# Values estimated by a neural network for real and hypothetical materials (not simulated directly)

Calculations on SrGa$_{2}$In$_{2}$O$_{7}$ [R32, No. 155] with ML-r²SCAN yield a mean sound speed of 2.7 km/s.
With ML-r²SCAN, we obtain for Ru$_{8}$PdPt [R3m, No. 160] a mean sound speed of 3.8 km/s.
With ML-r²SCAN, we obtain for ScRuPdCu [Pmmm, No. 47] a mean sound speed of 3.0 km/s.
Calculations on Zn3CuAg2In3 [P-62m] with ML-r²SCAN yield a mean sound speed of 1.8 km/s.
Calculations on ScCoAs [Pnma] with ML-r²SCAN yield a mean sound speed of 3.9 km/s.
Calculations on Sc$_{6}$Te$_{2}$Se [C2/m, No. 12] with ML-r²SCAN yield a mean sound speed of 3.3 km/s.
With ML-r²SCAN+U+rVV10, we obtain for C$_{5}$H$_{11}$MnNO$_{6}$ [Cc, No. 9] a mean sound speed of 2.6 km/s.
Calculations on La4InGeC2 [P-6m2] with ML-r²SCAN yield a mean sound speed of 2.2 km/s.